Predictions of a model fitted to DFT for materials that may not exist.

When Fe3Ga4HfTc8 (#166) is calculated with ML-r2SCAN meta-GGA, the bulk modulus is 218 GPa.
We ran ML-r2SCAN meta-GGA on TeTi2 (#62) and found that its bulk modulus is 111 GPa.
We ran ML-r2SCAN meta-GGA on BaCaF4 (#123) and found that its bulk modulus is 72 GPa.
When Mg2N3W (#44) is calculated with ML-r2SCAN meta-GGA, the bulk modulus is 165 GPa.
We ran ML-r2SCAN+rVV10 on SrYCuTeS2 (Cmcm) and found that its bulk modulus is 51.8 GPa.
We ran ML-r2SCAN meta-GGA on CdGeNb6 (#210) and found that its bulk modulus is 167 GPa.
We ran ML-r2SCAN meta-GGA on Ag5Nb10Pt12Sr15 (#6) and found that its bulk modulus is 62 GPa.
When AlSb3Sn3 (#160) is calculated with ML-r2SCAN+rVV10, the bulk modulus is 43.1 GPa.
When Nb2O3Sb (#123) is calculated with ML-GGA-PBEsol, the bulk modulus is 187 GPa.
We ran ML-r2SCAN+rVV10 on KPt2Al2 (I4/mmm) and found that its bulk modulus is 64 GPa.
When Ca2NaSe4Y (#10) is calculated with ML-r2SCAN+rVV10, the bulk modulus is 50.8 GPa.
We ran ML-r2SCAN meta-GGA on MoN4Sc2 (#63) and found that its bulk modulus is 192 GPa.
We ran ML-r2SCAN meta-GGA on Aurivillius-phase bismuth calcium niobate and found that its bulk modulus is 77 GPa.
We ran ML-r2SCAN+rVV10 on HfSc2Te4 (#12) and found that its bulk modulus is 52 GPa.
When Nb6InN3 (Pmmn) is calculated with ML-r2SCAN meta-GGA, the bulk modulus is 221 GPa.
When F4MnNi (#92) is calculated with ML-r2SCAN+U, the bulk modulus is 104 GPa.